# A fitted model's guesses for materials that may not exist (not first-principles results)

PbAl2I8 (C2/m) by ML-r2SCAN+U+rVV10 → CBM effective mass 1.0 m₀
Rh(001) bonded to Ta<sub>3</sub>N<sub>5</sub>(011) by ML-r2SCAN+rVV10 with HSE06 band edges → Schottky barrier to the conduction band 0.5 eV
amorphous Ge<sub>0.16</sub>Te<sub>0.42</sub>S<sub>0.42</sub> by an ML model of a learned potential → density 4.1 g/cm³
Sr3Ga5Cu2Ir7 (P-1) by ML-r2SCAN, quasi-harmonic to first order → direction-averaged linear expansion coefficient α<sub>L</sub>(300 K) computed with the r2SCAN functional 10 ppm/K
ScPd2In (Fm-3m), (110) surface by ML-RPBE → adsorption energy of atomic oxygen at the GGA-RPBE level -1.0 eV
Si<sub>4</sub>B<sub>4</sub>O<sub>7</sub>N<sub>4</sub>I<sub>2</sub> (P-1) by ML-r²SCAN → ε<sub>elec</sub> from r2SCAN 2.8
La<sub>2</sub>MnZn<sub>3</sub>Ge<sub>4</sub> (P-4m2), Mn–Zn antisite pair, charge: 0 by ML-r²SCAN → formation energy of a close antisite pair 0.0 eV
Tc3Mn4Si (I4/mmm), (112) surface by ML-r²SCAN → surface energy σ 2.3 J/m^2
Ni<sub>7</sub>Ge<sub>2</sub>Si (I4/mmm) by ML-HSE06 → predicted E<sub>gap</sub> 0.0 eV
Lu4MgZn2Rh2O12 (Fddd) by ML-r2SCAN+U → α<sub>V</sub>/3 at 300 K 6 ppm/K
Mn<sub>3</sub>O<sub>2</sub>Se (C2/c), neutral Mn vacancy, manganese-rich environment by ML-r²SCAN → ΔE<sub>f</sub> 1.7 eV
WSb<sub>2</sub>Se<sub>6</sub> (P4<sub>2</sub>/m) by ML-r²SCAN → ε<sub>inf</sub> 11
VCrMnGaC<sub>2</sub> (P-6m2) by ML-GGA-PBEsol → E<sub>form</sub> -0.3 eV/atom
Ac<sub>2</sub>Au<sub>3</sub>In (Fmmm) by ML-r²SCAN → shear modulus 19 GPa
NaFe<sub>2</sub>Al<sub>2</sub>H<sub>12</sub> (P-4m2) by ML-HSE06 → predicted E<sub>gap</sub> 1.3 eV
LiNiNbO<sub>4</sub> (P4<sub>3</sub>22) by ML-r2SCAN+U → shear modulus 58 GPa